Neither calculated nor measured, every value below is a machine-learned model's estimate of what the named method would find. Some random noise has been added.

If ML-predicted DFT (r2SCAN) is used for Cu(001) on Al-terminated V2AlC(0001) with P at an areal density of 5.0 nm^-2 trapped beneath the film (remark: not checked against measurements), the resulting work of adhesion (energy per area to part the interface into relaxed surfaces, leaving the impurity where the energy is lower) is 1.3 J m⁻².
Using ML-predicted hybrid DFT (HSE06), we find that the E_b (positive means attraction) for neutral pair from neutral constituents for a complex of Sn at a substitutional site and vanadium at a substitutional site in α-Ge is 0.4 eV.
Going by ML-predicted hybrid DFT (HSE06), the binding energy (positive if they attract) (between neutral defects) for a Cr–W defect pair (Cr_i–W_i) in zinc-blende ZnS should be 3.1 eV.
Based on ML-predicted r2SCAN+rVV10, the relaxed interfacial work of separation for the TiAl(101)-on-CaO(001) interface carrying F at a coverage of 0.20 ML (remark: this method failed a lab check: a work of adhesion's change between two substrates) is estimated at 0.8 J m⁻².
With exchange and correlation described by ML-predicted DFT (r2SCAN), the segregation energy (dopant energy at the best interface site minus that inside the semiconductor) for an interstitial Zr atom at an interface site in the Zr5Ge3/Si(110) stack (remark: an idealized interface) is about -2.85 eV.
The ML-predicted DFT (r2SCAN) result for the best-site segregation energy of the In_Si substitutional defect at the interface of Cr3Si (A15) on Si(110) (remark: an idealized interface) is -1.64 eV.
Checked the ML-predicted r2SCAN+rVV10 work of separation after relaxation for Au(111) bonded to Ni2Si(210) with 3/4 ML of Al in between (remark: this method has passed no lab check, and failed one on pairs that react) and got about 2.93 J m⁻².
Within ML-predicted DFT (r2SCAN), the work of separation (relaxed separated slabs minus the joined interface, per unit area, with the impurity on its preferred side) for the Mo(110)/NbB(010) stack with 2.4 atoms/nm² of B between the layers (remark: not checked against measurements) comes to 4.4 J m⁻².
Method: ML-predicted DFT (r2SCAN); property: segregation energy (energy change on moving the dopant from inside the semiconductor to its most stable interface site); structure: a single Li interstitial at the buried interface of WN-covered Si(110) (remark: an idealized interface); value: -1.59 eV.
Applied to the a-ErLaO3/Si(001) interface with S occupying one Si site (remark: an idealized interface; a learned potential made the glass), ML-predicted DFT (r2SCAN) gives the minimum segregation energy (interface minus semiconductor interior, at the most favourable site) as -1.53 eV.
Estimated association energy for neutral defects (isolated defects minus complex) for the complex formed by As substituting for O and In substituting for La in hexagonal La2O3 (ML-predicted hybrid DFT (HSE06)): about 0.82 eV.
For an extra Zn atom between lattice sites at the a-La2O3/Si(001) interface (remark: an idealized interface; a learned potential made the glass), we find the ML-predicted DFT (r2SCAN) interface segregation energy to be about -2.2 eV.
This section concerns the Ni_i defect at an interface site in the a-Ba0.8La0.2O1.1/Si(001) stack (remark: an idealized interface; a learned potential made the glass), whose solute segregation energy (energy with the dopant at its preferred interface site less that with it in the semiconductor) in ML-predicted DFT (r2SCAN) is -0.8 eV.
[ML-predicted r2SCAN+rVV10] The interfacial work of separation for a film of Zn(0001) on V-terminated V3Si(111) with 1.1e15 P atoms per square centimetre at the interface (remark: this method has passed no lab check, and failed one on pairs that react) is 1.0 J m⁻².
